Estimates, from a fitted model

ML-estimated direct energy gap [eV]:
Na2CdS2: 3.20
SiSnTe3: 0.83
Cd0.28Zn0.72O: 2.42
Cu0.8Ag0.2O: 0.95
Ag2RhBr5: 1.61
Ba2TlCu3S5: 1.27
Cs9In4Dy2Cl27: 5.34
Zn0.93Hg0.07Se: 2.22
SnS0.23Se0.77: 1.02
Si0.0442Zn0.0018Ge0.945N0.009: 0.86
Rb4Zn3Ga6Te5S9: 2.81
IrSi3Sb3 (Cm): 1.08
TbMg2Si2P5: 1.73
Dy2Te2NiS2O14: 4.27
BaTb1.8Ho0.2Te4: 1.26
Na4Be6Cu2P5: 1.84
CsErGeS4: 3.44
Sm3CdCN5: 2.94
Ho3AgSiSe7: 2.23
C0.99N0.01: 5.66
K2PdN2: 1.87
Ca2.63Sm1.37Bi3: 0.45
Cu3FeS3: 0.66
GaHI2: 3.75
Cs4Y6Pd6S17: 2.01
Tl3Bi2Cl9: 3.70
Nd1.73Bi0.27S3: 1.91
(OH3NH3)3S2Br9: 4.08
La0.48In1.52S3: 2.16
IrGe3Sb3 (Cm): 0.65
BiSF: 2.36
K2PtSn2: 0.67